Calculated results with some random noise added

The Hf vacancy complexed with a S dopant on an O site (VHf–SO) in m-hafnium oxide was studied in approximate HSE06 hybrid DFT (remark: S_O–v_Hf(0) can rearrange into a lower defect; S_O–v_Hf can rearrange into a lower defect), where its transition level above valence band (0/-2) equals 2.79 eV.
Within approximate HSE06 hybrid DFT, B on Ga's site next to Cu on Ga's site in zinc-blende GaAs (F-43m) is found to have a transition level above valence band (-1/-2) of 1.07 eV.